crystal; symmetry; case; theory; remark; result
Tb2Co2Al; Immm; Al and Tb on each other's sites, charge: 0; ML-r2SCAN meta-GGA; -; formation energy of a pair of neighbouring anti-site defects 1.74 eV
MoNi3P5; Pmn2_1; -; ML-r2SCAN+rVV10; -; formation energy per atom -0.47 eV per atom
ZrSiTe contact to ML ZrS2; -; -; ML-r2SCAN+rVV10; -; Wad (unrelaxed) 0.26 J/m^2
interface between CuZn(110) and RuO2(110) (rutile type); -; -; ML-r2SCAN+rVV10; this method failed a lab check; work of separation (WoS) 1.99 J/m^2
Zr3Si2 on 4H-SiC(000-1); -; -; ML-r2SCAN meta-GGA; -; interface energy 1.80 J/m^2
Th4Co3Sb8; P-42m; -; ML-r2SCAN meta-GGA; -; electrical resistivity at 300 K 40.7 μΩ·cm
RuAl(110) contact to ML PtSe2; -; -; ML-r2SCAN+rVV10 with HSE06 band edges; this method failed a lab check; electron injection barrier 1.11 eV
Cs3Rb3In3As5; R3; -; ML-r2SCAN meta-GGA; -; electronic part of the relative permittivity at the r²SCAN level 6.50
cubic ZnTe(100)/trigonal Se(10-10); -; -; ML-r2SCAN+rVV10 with HSE06 band edges; -; valence band step from Se to ZnTe 0.79 eV
Ag2ScRuO5; P2_1/c; -; ML-HSE06 hybrid DFT; -; estimated VBM–CBM gap 1.78 eV
Nd4Ta3V3Co2O24; P1; -; ML-HSE06, on the structure from r2SCAN+U; -; optical permittivity ε_opt 4.72
P63/mmc Zr(0001) on R-3m CuAlO2(11-20); -; -; ML-r2SCAN+rVV10 with HSE06 band edges; this method failed a lab check; electron injection barrier 1.34 eV